Learned estimates of DFT results for possibly hypothetical materials

ML-RPBE run on Ti3Na2Se7 (10-1) surface (No. 11) finished: RPBE-calculated oxygen adsorption energy ΔE_O* = 0.8 eV
ML-RPBE run on Hf3Mn (P-6m2), (11-20) surface finished: CH3 adsorption energy (RPBE) = -0.1 eV
ML-RPBE run on Au12Ta (0001) surface (No. 176) finished: RPBE-calculated hydrogen adsorption energy ΔE_H* = 0.1 eV
ML-RPBE run on Bi2Au6Ca (10-10) surface (No. 156) finished: CO adsorption energy (RPBE) = -0.5 eV
ML-RPBE run on Mg2SiAg4Ru (20-21) surface (No. 180) finished: RPBE-calculated carbon adsorption energy ΔE_C* = 2.7 eV
an ML model of the study of adsorption in HSE06+D4 (starting from r²SCAN's structures) run on Ca8Co2Si (C2/m), (201) surface finished: E_ads of CO (HSE06+D4) = -2.0 eV
an ML model of the study of adsorption in HSE06 (starting from r²SCAN's structures) run on VLaC2 (101) surface (No. 59) finished: hybrid-DFT (HSE06) adsorption energy for *H = -1.1 eV
ML-RPBE run on LaMo6Se6S2 (R-3), (11-20) surface finished: RPBE-calculated oxygen adsorption energy ΔE_O* = 0.3 eV
ML-DFT (r2SCAN) run on Al2TaSc (105) surface (No. 139) finished: H adsorption energy (r2SCAN) = -1.0 eV
an ML model of the study of adsorption in HSE06+D4 (starting from r²SCAN's structures) run on PSe (10-2) surface (No. 14) finished: adsorption energy of fluorine from HSE06 with the D4 dispersion correction = 0.6 eV
ML-DFT (r2SCAN) run on TaZrSi2PS (100) surface (No. 129) finished: O adsorption energy (r2SCAN) = -1.5 eV
an ML model of the study of adsorption in HSE06+D4 (starting from r²SCAN's structures) run on Ti2ZrO6 (10-1) surface (No. 12) finished: adsorption energy of hydrogen from HSE06 with the D4 dispersion correction = 0.5 eV